Surrogate-model predictions

- cubic Pt(111)/cubic ScPt(111): ML-estimated r2SCAN+rVV10 work of separation 4.02 J/m²
- cubic Au(111)/orthorhombic NiSi(111): ML-estimated r2SCAN+rVV10 work of separation 2.55 J/m²
- orthorhombic IrGe(001)/cubic ScPt3(100): ML-estimated r2SCAN+rVV10 work of separation 3.3 J/m²
- cubic Cs(111)/cubic Al(111): ML-estimated r2SCAN+rVV10 work of separation 0.58 J/m²
- rhombohedral KPrO2(10-14)/cubic Sc4C3(110): ML-estimated r2SCAN+rVV10 work of separation 1.27 J/m²
- hexagonal Ru(10-11)/cubic VIr3(111): ML-estimated r2SCAN+rVV10 work of separation 5.85 J/m²
- orthorhombic Sr3As4(110)/rhombohedral LaCuO2(01-12): ML-estimated r2SCAN+rVV10 work of separation 0.85 J/m²
- tetragonal ZrAl3(001)/orthorhombic V3B4(110): ML-estimated r2SCAN+rVV10 work of separation 3.33 J/m²
- cubic LaRu2(100)/orthorhombic RuAl2(001): ML-estimated r2SCAN+rVV10 (remark: this method failed a lab check: work of separation) work of separation 3.02 J/m²
- tetragonal CoPt(100)/hexagonal MoP(10-10): ML-estimated r2SCAN+rVV10 work of separation 3.75 J/m²
- orthorhombic Bi2SiO5(100)/cubic Li2Te(111): ML-estimated r2SCAN+rVV10 work of separation 0.88 J/m²
- tetragonal MnPt(001)/cubic Rh(110): ML-estimated r2SCAN+rVV10 work of separation 4.85 J/m²
- orthorhombic WP2(010)/cubic RbBr(100): ML-estimated r2SCAN+rVV10 (remark: this method failed a lab check: work of separation) work of separation 0.28 J/m²
- Pt(111) on RhSi(001) (FeSi structure): ML-estimated r2SCAN+rVV10 (remark: this method has passed no lab check, and failed one on pairs that react) work of separation 3.5 J/m²
- P42/mnm MoO2(100) on Fm-3m Ac(100): ML-estimated r2SCAN+rVV10 work of separation 2.66 J/m²
- orthorhombic PdGe(111)/cubic RuAl(110): ML-estimated r2SCAN+rVV10 work of separation 3.43 J/m²
- Na(110) on top of Mo2N(001): ML-estimated r2SCAN+rVV10 (remark: this method has passed no lab check, and failed one on pairs that react) work of separation 1.16 J/m²
- cubic K(110)/cubic Gd2O3(110): ML-estimated r2SCAN+rVV10 (remark: this method failed a lab check: work of separation) work of separation 1.29 J/m²
- Im-3m Ta(110) on Fm-3m NaBr(100): ML-estimated r2SCAN+rVV10 (remark: this method failed a lab check: work of separation) work of separation 0.4 J/m²
- tetragonal AgGaSe2(101)/tetragonal AcOBr(001): ML-estimated r2SCAN+rVV10 work of separation 0.2 J/m²
- Rh(111) on top of SrMoO4(001): ML-estimated r2SCAN+rVV10 (remark: this method failed a lab check: a work of adhesion's change between two substrates) work of separation 0.95 J/m²
- P4/mmm Ba2Nb5O9(001) on I41/amd Mo2N(001): ML-estimated r2SCAN+rVV10 work of separation 3.24 J/m²
- monoclinic BaBiO3(111)/orthorhombic LaYO3(001): ML-estimated r2SCAN+rVV10 work of separation 2.18 J/m²
- P213 PdGa(110) on P63/mmc PtSb(10-11): ML-estimated r2SCAN+rVV10 work of separation 2.46 J/m²